Calculated results with some random noise added

At the approximate DFT-HSE06 level, Ga on Si's site next to Zn on Si's site in diamond cubic Si (Fd-3m) shows an Eb (> 0 is attractive) for (Ga_Si–Zn_Si)⁰ formed from Ga_Si¹⁻ + Zn_Si¹⁺ of 1.29 eV.
According to approximate DFT-HSE06, the Li_Ga-Zn_Ga complex in GaN (gallium nitride) (remark: the host may rearrange around Li_Ga–Zn_Ga(+1); a lower state of Li_Ga–Zn_Ga(+1) may be missing; the host may rearrange around Li_Ga–Zn_Ga(0)) has a (1+/0) charge transition level above the VBM of 0.27 eV.
At the approximate DFT-HSE06 level, Fᵢ in monoclinic ZrO₂ (#14) (remark: the host may rearrange around F_i(0); F_i can rearrange into a lower defect) shows a (0/1−) charge transition level below the CBM of 3.7 eV.
At the approximate DFT-HSE06 level, the W_Hf-Hᵢ complex in m-HfO₂ shows an Eb (> 0 is attractive) for neutral defects of 2.21 eV.